Rough figures, taken from calculations and perturbed at random

approximate HSE06 predicts that La on Hf's site next to N on O's site in m-HfO2 (remark: La_Hf–N_O(0) has rearranged away from the named sites; the host may rearrange around La_Hf–N_O(0)) has a E_B (neutral) of 1.93 eV.

approximate HSE06 predicts that a single Mg atom replacing Ga directly beside Sc on the Ga sublattice in α-GaN has a binding energy (Fermi level at mid-gap) of 0.18 eV.